## monoclinic Ag6Gd(BO3)3 (space group P21/c)
ML-r²SCAN results
hole eff. mass: 3.9 mₑ

## tetragonal Cu2CoCl4 (space group I-42m)
ML-r²SCAN+U+rVV10 results
hole eff. mass: 4.4 mₑ

## Cu2PdF6 (space group C2/c)
ML-r²SCAN results
hole eff. mass: 8.0 mₑ

## Y17Al4Si9N33 (space group I23)
ML-r²SCAN results
hole eff. mass: 2.01 mₑ

## rhombohedral Mg2FeGe3S3O3 (space group R-3m)
ML-r²SCAN results
hole eff. mass: 2.81 mₑ

## tetragonal Ca2HgCdS4 (space group I-42m)
ML-r²SCAN results
hole eff. mass: 2.02 mₑ

## trigonal Ba3Po2Se (space group P-3m1)
ML-r²SCAN+rVV10 results
hole eff. mass: 0.69 mₑ

## tetragonal Mg15Cd15Co2O32 (space group P-4)
ML-r²SCAN+U results
hole eff. mass: 5.3 mₑ

## monoclinic Mg6CrO7 (space group C2/m)
ML-r²SCAN results
hole eff. mass: 8.5 mₑ

## melilite-type Dy2Be2GeO7
ML-r²SCAN results
hole eff. mass: 5.6 mₑ

## rhombohedral HgP (space group R-3m)
ML-r²SCAN+rVV10 results
hole eff. mass: 0.262 mₑ

## tetragonal Al2SiO4F2 (space group P42/mnm)
ML-r²SCAN results
hole eff. mass: 1.72 mₑ

## monoclinic C2H8ClBS (space group P21/c)
ML-r²SCAN+rVV10 results
hole eff. mass: 8.0 mₑ

## cubic Tl2SiF6 (space group Fm-3m)
ML-r²SCAN+rVV10 results
hole eff. mass: 2.12 mₑ

## orthorhombic Ba2Mg2Zr2SnO10 (space group Aea2)
ML-r²SCAN results
hole eff. mass: 3.14 mₑ

## orthorhombic BaSrZr2O6 (space group Imm2)
ML-r²SCAN results
hole eff. mass: 2.30 mₑ